Surrogate-model predictions for known or invented materials (not calculations)

compound; space group; system; method; remark; result
YRh₅/N-terminated diamond(111) metal-semiconductor junction; -; -; ML-r²SCAN; -; interfacial energy 4.00 J/m^2
AgNi₂Si₃Sb₂P₆; Imm2, orthorhombic; -; ML-PBEsol; -; estimated Eg 0.00 eV
crystalline NiRh/alumina; -; -; ML-r²SCAN; a learned potential made the glass; ideal work of separation with unrelaxed surfaces 1.30 J/m^2
Ti3AsN2; P63/mcm; -; ML-r²SCAN; -; shear modulus 122 GPa
La₄C; Pm-3m, cubic; C vacancy hopping, path: the easiest; ML-r2SCAN on a learned potential's paths; -; migration energy barrier 1.71 eV
CsRbAg4F6; Cmc21; -; ML-r²SCAN; -; electron effective mass 0.63 mₑ
bilayer LiReO2F4; -; -; ML-r2SCAN+rVV10; this method failed a lab check; work of adhesion (Wad) 0.296 J/m^2
NaTaO3/NaSbO3 on YScO3(001); -; -; an ML model of a dielectric-dependent hybrid + SOC; this method failed a lab check; valence band step from NaSbO₃ to NaTaO₃ 0.40 eV
TiB₃(10-14) slab; R-3m, rhombohedral; -; ML-r2SCAN+rVV10; -; specific surface energy 3.01 J/m^2
BiLiK₂Cl₆; Fm-3m, cubic; -; ML-r2SCAN+rVV10; -; estimated Eg 3.96 eV
Au₃Cu/InAlP₂(110) metal-semiconductor junction; -; -; ML-r2SCAN with HSE06 band edges; this method failed a lab check; n-type Schottky barrier 1.31 eV
MnCuY₂O₅; Pmn2₁, orthorhombic; -; ML-r2SCAN+U; without LO-TO splitting; highest optical phonon frequency at Γ 631 cm^-1
Ru2Si on ZnO(000-1); -; -; ML-r²SCAN; -; interfacial energy 0.82 J/m^2
Li(110) on Li2O(111) (antifluorite structure); -; -; ML-r2SCAN+rVV10 with HSE06 band edges; -; n-type Schottky barrier 3.09 eV
Cr₂MgSe₄(001) slab; C2/m, monoclinic; -; ML-r2SCAN+D4; -; specific surface energy 0.55 J/m^2
amorphous B₀.₆₇Y₀.₁₉Sr₀.₁₄Ox; -; -; ML-r2SCAN+rVV10; a learned potential made the glass; mass density 3.32 g cm⁻³
bilayer GeAs2S6; -; -; ML-r2SCAN+rVV10; this method failed a lab check; work of adhesion (Wad) 0.262 J/m^2
MnSi₂Ag(331) slab; Fm-3m, cubic; -; ML-r²SCAN; -; WF 4.50 eV
lanthanum oxide (110) (Ia-3)/cobalt(II) fluoride (100) (P4₂/mnm) stack; -; -; ML-r2SCAN+rVV10; this method failed a lab check; ideal work of separation (W_sep) 0.94 J/m^2
niobium oxide trifluoride; P2₁/c, monoclinic; pair of F_O and O_F antisite defects, charge: 0; ML-r2SCAN+rVV10; -; formation energy of a pair of neighbouring anti-site defects 0.38 eV
cobalt(100) (Fm-3m)/lanthanum oxide (0001) (P-3m1) stack; -; -; ML-r2SCAN+rVV10; this method failed a lab check; ideal work of separation (W_sep) 1.36 J/m^2
CuCs₂P; Cmcm, orthorhombic; -; ML-r²SCAN; -; optical dielectric constant 6.22
molybdenum disulfide (0001) (P6₃/mmc) on nickel bromide (0001) (R-3m); -; -; ML-r2SCAN+rVV10 with HSE06 band edges; -; valence band step from NiBr₂ to MoS₂ 1.48 eV
tantalum(110)/boron nitride (0001) (layered boron nitride type) stack; -; -; ML-r2SCAN+rVV10 with HSE06 band edges; -; n-type Schottky barrier 3.27 eV
tin sesquiselenide; R-3c, rhombohedral; neutral Va_Se center, under selenium-rich conditions; ML-r2SCAN+rVV10; -; formation energy 1.18 eV
MoLi₃N₃(101) slab; Cc, monoclinic; -; ML-r²SCAN; -; E_vac − E_VBM 4.27 eV
amorphous Al54Sb46 oxide; -; -; an ML model of a learned potential; -; mass density 3.94 g cm⁻³
Ca3Si; Pnma; -; ML-r²SCAN; -; plasma frequency ωp 0.83 eV
CoMgSm(061) slab; Cmcm, orthorhombic; -; ML-r²SCAN; -; specific surface energy 1.03 J/m^2
Ga₂AsSb covered by Hf₀.₇Ga₀.₃O₁.₈₅; -; -; ML-r2SCAN with hybrid band edges; "a learned potential made the glass; this method failed a lab check"; conduction band step from Ga₂AsSb to Hf₀.₇Ga₀.₃O₁.₈₅ 2.14 eV
Ti₂Ag₃YO₇(0001) slab; P6₃/m, hexagonal; -; ML-r²SCAN; -; E_vac − E_VBM 5.32 eV
Nb₆Al₆MgO₁₈; R-3, rhombohedral; neutral Va_O center, under oxygen-rich conditions; ML-r²SCAN; -; formation energy 6.15 eV